Estimated by a model fitted to DFT

When LaNi2 (111) with an YCo5 (0001) overlayer is calculated with ML-predicted r2SCAN+rVV10, the work of separation is 3.7 J/m².
We ran ML-predicted r2SCAN+rVV10 on P4/mmm FeNi(001) on Pm-3m Cu3Au(111) and found that its work of separation is 3.1 J/m².
When InSb (100) with a TaN (10-10) (P-6m2) overlayer is calculated with ML-predicted r2SCAN+rVV10 (remark: this method failed a lab check: work of separation), the work of separation is 0.6 J/m².
We ran ML-predicted r2SCAN+rVV10 on ScGe (010) with a VTc (110) overlayer and found that its work of separation is 3.1 J/m².
When hexagonal NbN (10-10) with a ZrTe (10-10) overlayer is calculated with ML-predicted r2SCAN+rVV10, the work of separation is 0.4 J/m².
We ran ML-predicted r2SCAN+rVV10 on Tb (0001) with a RhSi (100) overlayer and found that its work of separation is 3.7 J/m².
We ran ML-predicted r2SCAN+rVV10 on InS (100) with a CsCl (110) overlayer and found that its work of separation is 0.2 J/m².
We ran ML-predicted r2SCAN+rVV10 on P63/mmc ZrNi3(10-10) on Fm-3m Co2FeSi(110) and found that its work of separation is 4.4 J/m².